These calculated values have been blurred a little, so none is exact

Compound  Space group  System  Functional  Remark  Result
4H-SiC  -  complex of the V_Si defect and P at a site normally held by Si at nearest-neighbour separation  approximate HSE06  P_Si–v_Si can rearrange into a lower defect  transition level below conduction band (0/-1) 1.1 eV
baddeleyite (ZrO2)  -  F-on-O substitution next to substitutional N on the O site  approximate HSE06  -  depth of the 0/-1 level below the CBM -0.16 eV
Cu2O  Pn-3m  complex of a Zn atom occupying a Cu site and interstitial H  approximate HSE06  -  transition level below conduction band (0/-1) -0.46 eV
bulk 2H-MoS2  -  nearest-neighbor pair of P substituting for S and Nb on the Mo site  approximate HSE06  -  transition level below conduction band (-1/-2) 1.1 eV
crystalline InGaZnO4, with Ga and Zn ordered in rows  -  first-neighbour pair formed by N substituting for O and a vacant Zn site  approximate HSE06  N_O–v_Zn(+2) can rearrange into a lower defect; the host may rearrange around N_O–v_Zn(+2); the host may rearrange around N_O–v_Zn(+1); N_O–v_Zn can rearrange into a lower defect  energy of the +2/+1 transition below the conduction band bottom 0.79 eV
monoclinic HfO2  -  magnesium atom occupying a hafnium site paired with a missing oxygen atom  approximate HSE06  the host may rearrange around Mg_Hf–v_O(+2)  charge transition level (+2/0) below the conduction band minimum 4.62 eV
wurtzite GaN  P63mc  As-on-N substitution paired with an interstitial N atom at nearest-neighbour distance  approximate HSE06  As_N–N_i(+3) has rearranged away from the named sites  +3/+1 thermodynamic level below the CBM 1.66 eV
β-Si3N4  P63/m  Si atom occupying a N site beside a P_Si substitution  approximate HSE06  P_Si–Si_N(-2) can rearrange into a lower defect; some electrons of P_Si–Si_N(-3) may be the host's own; P_Si–Si_N can rearrange into a lower defect  -2/-3 transition level relative to the CBM (downward) 0.54 eV
corundum (Al2O3)  -  C at an O site  approximate HSE06  -  transition level below conduction band (0/-1) 3.88 eV
zinc-blende GaAs  -  S replacing an As atom next to a Ga vacancy  approximate HSE06  -  distance of the -1/-2 level below the conduction band 0.39 eV